iron orthotantalate (space group #13), (010) face / ML-r2SCAN+U / valence band maximum below the vacuum level 7.17 eV